According to ML-r²SCAN, orthorhombic Pt$_3$Ga$_{10}$Zn$_3$ in Cmmm, no. 65 has a cohesive energy (E$_{coh}$) of 3.39 eV/atom. At the ML-r²SCAN level, tetragonal MgTeO$_4$ in I4$_1$/a, no. 88 shows a hole effective mass along the c axis of 6.4 mₑ.